- CuTeBrCl4 in C2: ML-r2SCAN+U+rVV10 predicted bandgap 1.24 eV
- RbSc2Ta3C13 in Cm: ML-DFT (r2SCAN) predicted bandgap 0.00 eV
- orthorhombic GaIr₂Zr₂ in Immm: ML-DFT (r2SCAN) predicted bandgap 0.00 eV
- triclinic HfNa₄O₄ in P1̄: ML-DFT (r2SCAN) predicted bandgap 3.47 eV
- Nb4Re2PdO18 in P-1: ML-r2SCAN+rVV10 predicted bandgap 0.98 eV
- monoclinic Sn₅S₂Br₆ in C2/m: ML-r2SCAN+rVV10 predicted bandgap 1.65 eV
- rhombohedral Ga₃CoMo₃Si in R3: ML-DFT (r2SCAN) predicted bandgap 0.00 eV
- orthorhombic Ag₂Ba₅N in Fmmm: ML-r2SCAN+rVV10 predicted bandgap 0.00 eV